Calculated results with some random noise added

We ran approximate HSE06 hybrid DFT on a pair made of a phosphorus-for-silicon substitution and the hydrogen interstitial in sinoite (Si2N2O) and found that its pair binding energy for P_Si^{-1} + H_i^{-1} -> (P_Si–H_i)^{-2} (isolated defects minus complex) is -0.13 eV. We ran approximate HSE06 hybrid DFT on a pair made of a calcium-for-aluminum substitution and a hafnium-for-aluminum substitution in wurtzite AlN (No. 186) and found that its pair binding energy for neutral defects (isolated defects minus complex) is 4.44 eV. We ran approximate HSE06 hybrid DFT on a pair made of a beryllium-for-gallium substitution and a zinc-for-gallium substitution in ZB GaAs and found that its pair binding energy for Be_Ga^{-1} + Zn_Ga^{-1} -> (Be_Ga–Zn_Ga)^{-2} (isolated defects minus complex) is -0.18 eV. When a pair made of a lithium-for-magnesium substitution and an oxygen vacancy in MgO (No. 225) is calculated with approximate HSE06 hybrid DFT, the pair binding energy for Li_Mg^{-1} + V_O^{+1} -> (Li_Mg–V_O)^{0} (isolated defects minus complex) is 0.47 eV. We ran approximate HSE06 hybrid DFT on a pair made of an oxygen vacancy and an oxygen vacancy in bixbyite In2O3 (No. 206) and found that its pair binding energy for EF = Ev + Eg/2 (isolated defects minus complex) is -1.33 eV. We ran approximate HSE06 hybrid DFT on a pair made of an aluminum-for-silicon substitution and a tin-for-silicon substitution in alpha-quartz SiO2 and found that its pair binding energy for neutral defects (isolated defects minus complex) is -0.01 eV. We ran approximate HSE06 hybrid DFT on a pair made of a calcium-for-gallium substitution and an iron-for-gallium substitution in wurtzite GaN and found that its pair binding energy for Ca_Ga^{+1} + Fe_Ga^{0} -> (Ca_Ga–Fe_Ga)^{+1} (isolated defects minus complex) is 0.3 eV. We ran approximate HSE06 hybrid DFT on a pair made of a magnesium-for-hafnium substitution and a tungsten-for-hafnium substitution in ordered Hf0.5Zr0.5O2 (No. 7) (long-range-ordered alloy) (remark: some electrons of Mg_Hf–W_Hf(-6) may be the host's own; Mg_Hf–W_Hf(-6) may not be converged; some electrons of W_Hf(-4) may be the host's own) and found that its pair binding energy for Mg_Hf^{-2} + W_Hf^{-4} -> (Mg_Hf–W_Hf)^{-6} (isolated defects minus complex) is -1.06 eV. When a pair made of a chlorine-for-oxygen substitution and a hafnium-for-aluminum substitution in alpha-Al2O3 (No. 167) is calculated with approximate HSE06 hybrid DFT (remark: Cl_O–Hf_Al(0) has rearranged away from the named sites; the host may rearrange around Cl_O–Hf_Al(0)), the pair binding energy for Cl_O^{+1} + Hf_Al^{-1} -> (Cl_O–Hf_Al)^{0} (isolated defects minus complex) is 1.76 eV. When a pair made of an oxygen vacancy and the hydrogen interstitial in monoclinic Ga2O3 is calculated with approximate HSE06 hybrid DFT (remark: the atom fills the vacancy), the pair binding energy for V_O^{0} + H_i^{+1} -> (V_O–H_i)^{+1} (isolated defects minus complex) is 0.26 eV. We ran approximate HSE06 hybrid DFT on a pair made of silicon on the nitrogen site and the hydrogen interstitial in β-Si3N4 and found that its pair binding energy for EF = Ev + Eg/2 (isolated defects minus complex) is 1.57 eV. We ran approximate HSE06 hybrid DFT on Al on Hf's site next to a vacancy of O in monoclinic HfO2 (P21/c) and found that its pair binding energy for Al_Hf^{-1} + V_O^{0} -> (Al_Hf–V_O)^{-1} (isolated defects minus complex) is -0.12 eV.